Surrogate-model predictions

According to ML-HSE, Se on O's site next to interstitial Be in monoclinic HfO2 (space group P21/c) has a binding energy (positive if they attract) (Se_O(0) + Be_i(0) → Se_O–Be_i(0)) of 0.47 eV.
According to ML-HSE, Co on C's site next to Ga on Si's site in 4H-SiC (space group P63mc) has a binding energy (positive if they attract) (Fermi level at mid-gap) of 0.76 eV.